# Properties predicted by machine learning for known or invented materials (not calculations)

## (101̄4)-oriented Ba₂CdB₆O₁₂ surface [R3̄], from the bulk band edges
ML-DFT-r2SCAN results
VBM depth below vacuum: 6.68 eV

## La(111) on LiGaO2(100) (β-NaFeO2 structure)
ML-r²SCAN+rVV10 results
remark: this method failed a lab check
ideal work of separation (W_sep): 2.70 J m⁻²